Surrogate-model predictions for materials that may not exist (not first-principles results).

[ML-HSE06 + SOC] Hg0.125Cd0.875Se/In0.5625Al0.4375As0.75Sb0.25 on GaSb(001) (remark: this method failed a lab check): valence-band offset (Hg0.125Cd0.875Se minus In0.5625Al0.4375As0.75Sb0.25) = -0.78 eV
[ML-DFT (r2SCAN)] K2Sr2(CO3)3 (R3): enthalpy of formation = -2.24 eV per atom
[ML-DFT (r2SCAN)] monoclinic Sr3Mg3Zn8Cd8O22 (P21/c, no. 14): mh* = 2.51 m_e
[ML-r²SCAN+rVV10] amorphous B29La29Hf24Ti18 oxide (remark: a learned potential made the glass): E_form = -3.40 eV per atom
[ML-r²SCAN with HSE06 band edges] ZrPt3 contact to β-Ga2O3(-201) (remark: this method failed a lab check): Ec − EF at the interface = 0.26 eV
[ML-DFT (r2SCAN)] orthorhombic Li8Al2S7 (Pnnm, no. 58), (010) slab, from the bulk band edges: ionization potential = 5.48 eV
[ML-r²SCAN with HSE06 band edges] Be5Zn12Te14Se2S (I-4), F on Te's site (remark: further charges may be stable): acceptor level (1-/0) above Ev = 1.36 eV
[ML-r²SCAN+rVV10] P63/mmc BN(0001) on I41/a ZrGeO4(001) (remark: this method failed a lab check): work of separation W_sep = 0.36 J m-2
[ML-r²SCAN with HSE06's shift] amorphous Sb22Ga19Te59 (remark: a learned potential made the glass; this method failed a lab check): estimated Tauc-plot optical bandgap = 0.79 eV
[ML-r²SCAN+D3] Se69Te18Ga10Si3 glass (remark: a learned potential made the glass): estimated E_gap (excl. tail states) = 1.18 eV
[ML-r²SCAN with HSE06 band edges] LuB2 contact to SiGe(001) (remark: this method failed a lab check): Ec − EF at the interface = 0.48 eV
[ML-DFT (r2SCAN)] cubic Mn3GeC (Pm-3m, no. 221), (110) slab: E_surf = 1.57 J m-2
[ML-r²SCAN+rVV10 with HSE06 band edges] MgGeP2(110) covered by VNi3(001) (remark: this method failed a lab check): Ec − EF at the interface = 0.87 eV
[ML-r²SCAN+rVV10] R-3 ZnSnF6(11-20) on P63/mmc Nb4AlC3(0001) (remark: this method failed a lab check): work of separation W_sep = 3.12 J m-2
[ML-r²SCAN+rVV10] orthorhombic Zn2CdSeS2 (Cmc21, no. 36), (100) slab, from the bulk band edges: ionization potential = 6.19 eV
[ML-hybrid DFT (HSE06)] tetragonal iron trigallide (P42/mnm, no. 136): estimated VBM–CBM gap = 0.93 eV
[ML-r²SCAN+rVV10 with HSE06 band edges] AgYTe2(101) on top of HfSe3(001): valence-band offset (AgYTe2 minus HfSe3) = 0.40 eV
[ML-r²SCAN+rVV10] amorphous Sb18Ge9S73 (remark: a learned potential made the glass): elastic modulus = 15.7 GPa
[ML-r²SCAN+rVV10 with HSE06 band edges] Ir(001) coating on GaN(10−10): Ec − EF at the interface = 1.65 eV
[ML-r²SCAN+U] rhombohedral Ba4Mo2ReO12 (R-3m, no. 166): bulk modulus B0 = 121 GPa
[ML-DFT (r2SCAN)] trigonal Ca21GdFeCu10Ni (P-3m1, no. 164) (remark: without LO-TO splitting): highest phonon wavenumber at q = 0 (without LO–TO splitting) = 217 cm-1
[ML-r²SCAN with HSE06 band edges] orthorhombic gold(III) oxide (Fdd2, no. 43), oxygen-site carbon (remark: further charges may be stable): acceptor level (1-/0) above Ev = 2.02 eV
[ML-r²SCAN+U and HSE06] monoclinic CaMnO2 (P21/c, no. 14): static dielectric constant = 13.6
[ML-r²SCAN+rVV10] orthorhombic Na2SrBi2O6 (Pna21, no. 33), (100) slab: E_surf = 0.79 J m-2
[ML-hybrid DFT (HSE06)] orthorhombic Ti4GeN2 (Imma, no. 74): estimated VBM–CBM gap = 0.00 eV
[ML-r²SCAN+rVV10 with HSE06 band edges] SrMg2Bi2(0001) on top of CaF2(111): valence-band offset (SrMg2Bi2 minus CaF2) = 7.04 eV
[ML-HSE06 + SOC] Ga0.375Al0.625Sb–In0.625Ga0.375As0.5625Sb0.4375 heterointerface (substrate: GaSb(110)) (remark: this method failed a lab check): conduction-band offset (In0.625Ga0.375As0.5625Sb0.4375 minus Al0.625Ga0.375Sb) = -1.08 eV
[ML-r²SCAN+U] HgO (Pmmn): direction-averaged coefficient of linear thermal expansion (CLTE) at 300 K = 12.5 ×10⁻⁶ K⁻¹
[ML-r²SCAN+D3] As31S27Sb19Se12Ga11 glass (remark: a learned potential made the glass): E_form = -0.18 eV per atom
[ML-r²SCAN+U+rVV10] triclinic Ni(AsF6)2 (P-1, no. 2): estimated VBM–CBM gap = 5.06 eV
[ML-DFT (r2SCAN)] orthorhombic PrNiGe2 (Cmcm, no. 63), (131) slab: E_surf = 1.10 J m-2
[ML-hybrid DFT (HSE06)] rhombohedral NaSr2InI6 (R3, no. 146), (11-20) slab, from the bulk band edges: ionization potential = 6.12 eV